Within ML-r²SCAN+rVV10, melt-quenched amorphous Ga12Te52S36 (remark: a learned potential made the glass) is found to have a Young's modulus of 21.9 GPa. Within ML-r²SCAN+rVV10, melt-quenched amorphous 63.9SiO2·29.9Al2O3·6.1Na2O (remark: a learned potential made the glass) is found to have a Young's modulus of 83 GPa. melt-quenched amorphous 45.5Ta2O5·48.5WO3·6.1Al2O3 was studied in ML-r²SCAN+rVV10 (remark: a learned potential made the glass), where its Young's modulus equals 63 GPa. amorphous Ge57Lu25Al18 oxide was studied in ML-r²SCAN+rVV10 (remark: a learned potential made the glass), where its Young's modulus equals 87 GPa. a-Ni54Al46 was studied in ML-DFT (r2SCAN) (remark: a learned potential made the glass; the modulus is about 15% above a fully relaxed glass's), where its Young's modulus equals 132 GPa. amorphous Al53Ta21Ti20Si6 oxide was studied in ML-r²SCAN+rVV10 (remark: a learned potential made the glass), where its Young's modulus equals 126 GPa. melt-quenched amorphous Ta15As60Sb25 was studied in ML-r²SCAN+rVV10 (remark: a learned potential made the glass), where its Young's modulus equals 46.6 GPa. Within ML-DFT (r2SCAN), a-Co74W14B12 (remark: a learned potential made the glass; the modulus is about 15% above a fully relaxed glass's) is found to have a Young's modulus of 183 GPa. melt-quenched amorphous Ga11As35Te26Se28 was studied in ML-r²SCAN+rVV10 (remark: a learned potential made the glass), where its Young's modulus equals 21.2 GPa. melt-quenched amorphous 33.1B2O3·28.8Al2O3·30.5SiO2·7.6P2O5 was studied in ML-r²SCAN+rVV10 (remark: a learned potential made the glass), where its Young's modulus equals 59 GPa. melt-quenched amorphous 34.2B2O3·32.2GeO2·24.2SiO2·9.4ZnO was studied in ML-r²SCAN+rVV10 (remark: a learned potential made the glass), where its Young's modulus equals 37.7 GPa. amorphous Ni43W41B16 was studied in ML-DFT (r2SCAN) (remark: a learned potential made the glass; the modulus is about 15% above a fully relaxed glass's), where its Young's modulus equals 199 GPa. Within ML-r²SCAN+rVV10, melt-quenched amorphous 57.5Y2O3·36.2SiO2·6.3HfO2 (remark: a learned potential made the glass) is found to have a Young's modulus of 107 GPa. Within ML-r²SCAN+rVV10, amorphous Ta62Zr32Si6 oxide (remark: a learned potential made the glass) is found to have a Young's modulus of 100 GPa. melt-quenched amorphous Ge23As37Se40 was studied in ML-r²SCAN+rVV10 (remark: a learned potential made the glass), where its Young's modulus equals 22.9 GPa. Within ML-r²SCAN+rVV10, melt-quenched amorphous Hf0.75Si0.25O1.085N0.61 (remark: a learned potential made the glass) is found to have a Young's modulus of 151 GPa. Within ML-DFT (r2SCAN), a-Co43Nb21Fe11B25 (remark: a learned potential made the glass; the modulus is about 15% above a fully relaxed glass's) is found to have a Young's modulus of 194 GPa. Within ML-r²SCAN+rVV10, melt-quenched amorphous Bi0.96Zn0.04O0.952N0.352 (remark: a learned potential made the glass) is found to have a Young's modulus of 43.5 GPa. Within ML-r²SCAN+rVV10, melt-quenched amorphous 78ZnO·19.5Ga2O3·2.4In2O3 (remark: a learned potential made the glass) is found to have a Young's modulus of 94 GPa. melt-quenched amorphous Zr0.47Hf0.3Ge0.23O1.042N0.639 was studied in ML-r²SCAN+rVV10 (remark: a learned potential made the glass), where its Young's modulus equals 140 GPa. amorphous Sn53Zr31Si16 oxide was studied in ML-r²SCAN+rVV10 (remark: a learned potential made the glass), where its Young's modulus equals 117 GPa. melt-quenched amorphous 85TeO2·9TiO2·6ZnO was studied in ML-r²SCAN+rVV10 (remark: a learned potential made the glass), where its Young's modulus equals 48.0 GPa. Within ML-DFT (r2SCAN), a-Ba77Zr23 (remark: a learned potential made the glass; the modulus is about 15% above a fully relaxed glass's) is found to have a Young's modulus of 16.9 GPa. melt-quenched amorphous 53.3SnO2·27.8ZnO·11.1In2O3·7.8HfO2 was studied in ML-r²SCAN+rVV10 (remark: a learned potential made the glass), where its Young's modulus equals 120 GPa. a-Mg54Al42B4 was studied in ML-DFT (r2SCAN) (remark: a learned potential made the glass; the modulus is about 15% above a fully relaxed glass's), where its Young's modulus equals 56 GPa. Within ML-r²SCAN+rVV10, melt-quenched amorphous 34.2La2O3·65.8MgO (remark: a learned potential made the glass) is found to have a Young's modulus of 91 GPa. Within ML-r²SCAN+rVV10, melt-quenched amorphous 39.8Nb2O5·29.7Al2O3·30.5HfO2 (remark: a learned potential made the glass) is found to have a Young's modulus of 106 GPa. Within ML-r²SCAN+rVV10, melt-quenched amorphous 85.9SiO2·8.7B2O3·5.4TiO2 (remark: a learned potential made the glass) is found to have a Young's modulus of 56 GPa. amorphous Te74Al13P9Y4 oxide was studied in ML-r²SCAN+rVV10 (remark: a learned potential made the glass), where its Young's modulus equals 49.1 GPa. Within ML-r²SCAN+rVV10, melt-quenched amorphous Zr0.57B0.43O0.714N0.714 (remark: a learned potential made the glass) is found to have a Young's modulus of 129 GPa. Within ML-r²SCAN+rVV10, amorphous Ru81Cu19 at 2.236 g/cm³ (remark: a learned potential made the glass) is found to have a Young's modulus of 178 GPa. melt-quenched amorphous 63.4HfO2·24.2Al2O3·12.4ZrO2 was studied in ML-r²SCAN+rVV10 (remark: a learned potential made the glass), where its Young's modulus equals 153 GPa.